Surrogate-model predictions

TmTl (100) (Pm-3m)/Ga2O3 (01-12) (R-3c) by ML-predicted r²SCAN+rVV10 (remark: this method failed a lab check: work of separation) -> work of separation 3.3 J/m^2